Q: What does ML-r2SCAN meta-GGA give for a dilute Ge solute in V (Im-3m)?
A: The dissolution energy from the elemental solute is -1.35 eV.

Q: What does ML-HSE06 + SOC give for an AlₓGa₁₋ₓAs (x = 0.625)/Al₀.₆₈₇₅Ga₀.₃₁₂₅As₀.₆₂₅P₀.₃₇₅ heterostructure on GaAs(110) (remark: this method failed a lab check)?
A: The conduction band offset of Al₀.₆₈₇₅Ga₀.₃₁₂₅As₀.₆₂₅P₀.₃₇₅ with respect to Al₀.₆₂₅Ga₀.₃₇₅As is -0.14 eV.

Q: What does ML-HSE06 hybrid DFT give for Ca₃Co₅Cu₂F₂₄ (Pm3̄)?
A: The clamped-ion dielectric permittivity ε(∞) is 2.44.

Task: estimate the ML-r2SCAN+rVV10 with HSE06 band edges result for the potassium chloride (100) [Fm3̄m]/barium aluminate (101̄0) [P6₃22] heterojunction.
Answer: valence band offset of KCl with respect to BaAl₂O₄ -0.52 eV

Task: estimate the ML-r2SCAN meta-GGA result for Bi₁₂TaO₂₀ (I23).
Answer: orientation-averaged linear expansion coefficient α(300 K) 15.0 ppm/K

Task: estimate the ML-r2SCAN+rVV10 result for Cs₃KAu₆S₅ (P31m).
Answer: conduction-band effective mass 0.67 m₀

Task: estimate the ML-r2SCAN meta-GGA result for MnNiZn₆ (P6̄m2).
Answer: estimated energy band gap 0.00 eV

Q: What does ML-r2SCAN+rVV10 give for amorphous S₆₈Sb₁₇Nb₁₅ (remark: a learned potential made the glass)?
A: The ρ is 3.52 g/cm³.

Q: What does ML-r2SCAN+rVV10 with HSE06 band edges give for ruthenium aluminide (110) deposited on tin dioxide (110)?
A: The φ_Bn is -0.24 eV.

Task: estimate the ML-r2SCAN meta-GGA result for Sc₁₂ZrSn₃ (P4/mmm).
Answer: estimated energy band gap 0.00 eV

Task: estimate the ML-r2SCAN+U, with HSE06's ε∞ result for Li6La2Al6Ti2O19 (Cm).
Answer: ε(0) 19.4

Task: estimate the ML-r2SCAN meta-GGA result for Sr₃Ni₆Sb₄As₂ (Immm).
Answer: incompressibility 74 GPa

Q: What does ML-r2SCAN meta-GGA give for a crystalline LaSc gate electrode on amorphous hafnium oxide (remark: a learned potential made the glass; this method failed a lab check)?
A: The effective workfunction Φ_eff is 3.36 eV.

Q: What does ML-r2SCAN with hybrid band edges give for amorphous Mg2Ga2O5 on 4H-SiC (remark: a learned potential made the glass; this method failed a lab check)?
A: The electron barrier height is -0.59 eV.

Q: What does ML-r2SCAN with HSE06 band edges give for a La₃S₄/β-Ga₂O₃(100) Schottky contact (remark: this method failed a lab check)?
A: The φ_Bn is 0.04 eV.

Task: estimate the ML-r2SCAN meta-GGA result for Sb₅Mo₂Al (I4/mmm).
Answer: formation energy from the elements 0.09 eV/atom